Rough figures, taken from calculations and perturbed at random

zinc-blende AlAs, C on the As sublattice paired with the C-on-As substitution at nearest-neighbour distance by approximate HSE06 → binding energy (positive if they attract) (between neutral defects) -0.83 eV
α-quartz SiO2, Ga on Si's site next to interstitial Cu by approximate HSE06 → binding energy (positive if they attract) (between neutral defects) 6.68 eV
α-Ge, H at an interstitial site in the first coordination shell of N at a site normally held by Ge by approximate HSE06 (remark: N_Ge–H_i(-1) may not be converged) → 0/-1 level below the conduction band minimum 0 eV
HfSiO4 [I41/amd], interstitial W diffusion, zircon-type, charge +6 by approximate r2SCAN → rate-limiting migration barrier (along [0 0 1]) 0.95 eV
ZnSe [F-43m], Li migration by the interstitial mechanism, zinc-blende, charge +1 by approximate r2SCAN → hopping barrier for long-range diffusion (in all three dimensions) 0.36 eV
bixbyite Y2O3, +1 state of Cl substituting O and migrating via a O vacancy by approximate r2SCAN (remark: At the highest saddle the closed shell isn't the lowest electronic state; If the spin changes on the way, to 2 unpaired electrons, the barrier in r2SCAN could be as low as 2.29 eV) → migration energy (in all three dimensions) 2.57 eV
baddeleyite (ZrO2), complex of Cl at an O site and Ta substituting for Zr by approximate HSE06 (remark: the host may rearrange around Cl_O(+3)) → binding energy associated with Cl_O(+3) + Ta_Zr(+1) → Cl_O–Ta_Zr(+4) -0.45 eV
HfO2 [Pca21], Mo migration by the interstitial mechanism, polar orthorhombic, charge +2 by approximate r2SCAN (remark: If the spin changes on the way, to 2 unpaired electrons, the barrier in r2SCAN could be as low as 2.79 eV; If the spin changes on the way, to 2 unpaired electrons, the barrier in HSE06 could be as low as 2.98 eV) → hopping barrier for long-range diffusion (along [1 0 0]) 2.56 eV
4H-SiC, one Be atom in place of a host Si atom adjacent to substitutional P on the C site by approximate HSE06 → +1/0 level relative to the VBM 0.19 eV
zinc-blende GaSb, Te_Sb substitutional defect next to a vacancy on the Sb sublattice by approximate HSE06 (remark: the host may rearrange around Te_Sb–v_Sb(+2); Te_Sb–v_Sb(0) can rearrange into a lower defect; the host may rearrange around Te_Sb–v_Sb(0); Te_Sb–v_Sb can rearrange into a lower defect) → transition level below conduction band (+2/0) 0.4 eV
β-Ga2O3, Li on the Ga sublattice next to Cl at a site normally held by O by approximate HSE06 → transition level above valence band (0/-1) 1.44 eV
BN [F-43m], O_N + V_N complex with charge +2, zinc-blende by approximate r2SCAN (remark: The guest and the vacancy have formal charges of one sign, so they may repel, and be kept together only by the definition) → diffusion barrier (in all three dimensions) 6.51 eV